Surrogate-model predictions

Compound, System, Functional, "Association energy (Fermi energy at the valence band edge, > 0 is attractive) [eV]"
GaN, Re–Si defect pair (Re_Ga–Si_Ga), ML-predicted DFT-HSE06, -1.47